Estimated by a model fitted to DFT

ferroelectric orthorhombic HfO2, Nb_Hf–S_O center by ML-estimated HSE06 → pairing energy (Nb_Hf^• + S_O^•••••• -> (Nb_Hf-S_O)^•••••••, positive means attraction) -0.6 eV
low quartz (SiO2), Cu_Si–S_O center by estimated HSE06 → pairing energy (neutral pair from neutral constituents, positive means attraction) 4.39 eV
3C-SiC (F-43m), S on Si's site next to interstitial K by ML-HSE06 → pairing energy (S_Si^× + K_i^• -> (S_Si-K_i)^•, positive means attraction) 0.68 eV
θ-Al2O3, V_O-mediated Br_O diffusion, charge state +1 by surrogate r2SCAN → migration barrier 4.23 eV
monoclinic InGaZnO4 (P2/m), Li_In–Zr_Zn center, chemically ordered alloy by ML-estimated HSE06 → pairing energy (EF at the VBM, positive means attraction) 0 eV
molybdenite (MoS2) (P63/mmc), Be-on-Mo substitution complexed with an interstitial vanadium atom by estimated HSE06 → pairing energy (Be_Mo′ + vanadium_i^•• -> (Be_Mo-vanadium_i)^•, positive means attraction) 2.05 eV
zinc-blende GaSb, interstitial Hf diffusion, charge state 0 by ML-r2SCAN → migration barrier 1.45 eV
bulk 2H-WSe2, interstitial Ti diffusion, charge state +2 by ML-predicted r2SCAN → migration barrier 1.6 eV
zinc-blende InP (F-43m), As_In–W_In center by estimated HSE06 (remark: shallow levels aren't counted) → (3+/2+) level relative to the valence band maximum 0.57 eV
wurtzite BeO, V_O-mediated P_O diffusion, charge state -1 by ML-predicted r2SCAN → migration barrier 5.06 eV
ZnO (P63mc), P migration by the vacancy mechanism, wurtzite, on Zn's site, paired with a vacancy of Zn, charge +1 by ML-predicted r2SCAN → migration barrier 2.88 eV
alpha-GaN, Cd_Ga–Hf_Ga center by estimated HSE06 → pairing energy (neutral pair from neutral constituents, positive means attraction) 3.29 eV